# Properties predicted by machine learning for known or invented materials

ML-r²SCAN predicts that InZn5 [C2/m, #12] has a C44 of 19.3 GPa.
ML-r²SCAN gives Ba5GeSi2 [I4/mcm] a C44 of 14.8 GPa.